Learned estimates of DFT results (not simulated directly):

Q: What does ML-r2SCAN with HSE06 band edges give for Y_Ba in barium lanthanum bismuth oxide Ba2LaBiO6 [C2/m] (under the most favorable growth conditions for the defect) (remark: further charges may be stable)?
A: The formation energy (charge +1, Fermi level at VBM) is -0.69 eV.

Task: estimate the ML-r2SCAN with HSE06 band edges result for V_Mg in CeMg16Si7O32 [P-43m] (under the most favorable growth conditions for the defect) (remark: further charges may be stable).
Answer: formation energy (charge +1, Fermi level at VBM) 3.52 eV

Q: What does ML-r2SCAN with HSE06 band edges give for As_i in TbAsO4 [I41/amd] (under the most favorable growth conditions for the defect) (remark: further charges may be stable)?
A: The formation energy (charge +1, Fermi level at VBM) is 1.37 eV.

Task: estimate the ML-r2SCAN with HSE06 band edges result for Ta_Hf in barium hafnium titanium oxide Ba2HfTiO6 [P4mm] (under the most favorable growth conditions for the defect) (remark: further charges may be stable).
Answer: formation energy (charge +1, Fermi level at VBM) -3.03 eV